Estimates, from a fitted model

# ML-estimated lattice parameter a [Å]; ML-estimated total thermal conductivity [W m⁻¹ K⁻¹]; ML-estimated incompressibility [GPa]
rubidium tetrafluorozincate (R-3) | 4.57, 1.6, 38.2
I4/mmm Ba2NiN2 | 4.13, 2.2, 52
I2_13 Cs3Bi2S2 | 11.5, 0.46, 15.6
F-43m Mg5Ga2S8 | 7.3, 3.0, 63
Pm-3m Mn3CdN | 3.95, 6.4, 127
F-43m Dy4RuSc | 12.4, 1.0, 62
I4/mmm Ba2ZnBr2O2 | 4.29, 1.3, 44.5
I-42d Mg2OTe | 4.93, 3.7, 66
P63/mcm Ag6Hg5 | 7.6, 46, 72
Fm-3m Au0.9Ni0.1 | 8.0, 110, 170
Fm-3m Zr2Ti3B3N2 | 3.88, 39, 217
R-3m Li0.9Ag0.1CrO2 | 3.34, 4.5, 148
P4/mcc Ta4CoAs | 6.6, 6.2, 228
P63mc Ba2SSe | 5.07, 3.6, 42.5
P6_3/mmc Mg2Ce | 7.7, 11, 37.5
Fm-3m Eu0.84Ba0.16O | 5.79, 1.8, 100